A fitted model's guesses for real and hypothetical materials (not first-principles results).

Sc7Si8Pt18 (space group P-1)
functional: ML-r²SCAN
ρλ along the worst axis: 49.3 ×10⁻¹⁶ Ω m²

Ba6Sb9Ru6Pt17 (space group Fmm2)
functional: ML-r²SCAN
ρλ along the worst axis: 77 ×10⁻¹⁶ Ω m²

TiPd12In3 (space group P4/mmm, #123)
functional: ML-r²SCAN
ρλ along the worst axis: 28.2 ×10⁻¹⁶ Ω m²

Hf2MoIr (space group P4/mmm)
functional: ML-r²SCAN
ρλ along the worst axis: 11.8 ×10⁻¹⁶ Ω m²

Ca2PCu (space group R3m, #160)
functional: ML-r2SCAN+rVV10
ρλ along the worst axis: 123 ×10⁻¹⁶ Ω m²

CaSb5Bi2 (space group Pbam, #55)
functional: ML-r2SCAN+rVV10
ρλ along the worst axis: 38.5 ×10⁻¹⁶ Ω m²

CrRhF2 (space group P4mm, #99)
functional: ML-r²SCAN
ρλ along the worst axis: 390 ×10⁻¹⁶ Ω m²

Pd6Al2Li (space group P-62m, #189)
functional: ML-r²SCAN
ρλ along the worst axis: 14.5 ×10⁻¹⁶ Ω m²

Ti5Nb5Si6 (space group Amm2, #38)
functional: ML-r²SCAN
ρλ along the worst axis: 30.8 ×10⁻¹⁶ Ω m²

NiAuSe4 (space group P2/m)
functional: ML-r²SCAN
ρλ along the worst axis: 59 ×10⁻¹⁶ Ω m²

CsSc3Te4 (space group P63/mmc)
functional: ML-r²SCAN
ρλ along the worst axis: 165 ×10⁻¹⁶ Ω m²

CaRuTiAg2 (space group I-4m2, #119)
functional: ML-r²SCAN
ρλ along the worst axis: 24.3 ×10⁻¹⁶ Ω m²

Li4Cu3Ni2RhO12 (space group Cm, #8)
functional: ML-r2SCAN+U
ρλ along the worst axis: 132 ×10⁻¹⁶ Ω m²

Y5Sn (space group Cmmm, #65)
functional: ML-r²SCAN
ρλ along the worst axis: 30.9 ×10⁻¹⁶ Ω m²

GaRu (space group R-3m, #166)
functional: ML-r²SCAN
ρλ along the worst axis: 16.6 ×10⁻¹⁶ Ω m²

Nb12Ni3Ge9Te3Pd (space group P-62m, #189)
functional: ML-r²SCAN
ρλ along the worst axis: 76 ×10⁻¹⁶ Ω m²

UCu2Rh2 (space group I4/mmm, #139)
functional: ML-r²SCAN
ρλ along the worst axis: 26.3 ×10⁻¹⁶ Ω m²

Ca2InBiN (space group P4/mmm, #123)
functional: ML-r2SCAN+rVV10
ρλ along the worst axis: 70 ×10⁻¹⁶ Ω m²

La6CuSIr2 (space group R3, #146)
functional: ML-r²SCAN
ρλ along the worst axis: 43.6 ×10⁻¹⁶ Ω m²

La3Mg5Zn8Pd16Pt6 (space group I4/mcm, #140)
functional: ML-r²SCAN
ρλ along the worst axis: 28.9 ×10⁻¹⁶ Ω m²

CsCo4As4 (space group Cmmm)
functional: ML-r2SCAN+rVV10
ρλ along the worst axis: 142 ×10⁻¹⁶ Ω m²

Y3Ca2In9 (space group Immm, #71)
functional: ML-r²SCAN
ρλ along the worst axis: 34.4 ×10⁻¹⁶ Ω m²

NiMn3Ga (space group Cm)
functional: ML-r²SCAN
ρλ along the worst axis: 32.6 ×10⁻¹⁶ Ω m²

Ca3SAl (space group Cmcm)
functional: ML-r²SCAN
ρλ along the worst axis: 104 ×10⁻¹⁶ Ω m²

Mg2Ir5InB2 (space group P4/mbm, #127)
functional: ML-r²SCAN
ρλ along the worst axis: 25.4 ×10⁻¹⁶ Ω m²

Ti8BiSbW (space group C2/m, #12)
functional: ML-r²SCAN
ρλ along the worst axis: 38.0 ×10⁻¹⁶ Ω m²

CoNi14Nb (space group Amm2, #38)
functional: ML-r²SCAN
ρλ along the worst axis: 14.9 ×10⁻¹⁶ Ω m²

Hf4Ag3Au (space group P4mm, #99)
functional: ML-r²SCAN
ρλ along the worst axis: 23.7 ×10⁻¹⁶ Ω m²

BaSrPt2Sn4 (space group Amm2, #38)
functional: ML-r²SCAN
ρλ along the worst axis: 26.3 ×10⁻¹⁶ Ω m²

Na3GaOs5Pb (space group P4/mmm)
functional: ML-r²SCAN
ρλ along the worst axis: 187 ×10⁻¹⁶ Ω m²

Mn2V3Ge (space group R-3m, #166)
functional: ML-r²SCAN
ρλ along the worst axis: 20.7 ×10⁻¹⁶ Ω m²

LaCaTl (space group P6_3/mmc, #194)
functional: ML-r²SCAN
ρλ along the worst axis: 195 ×10⁻¹⁶ Ω m²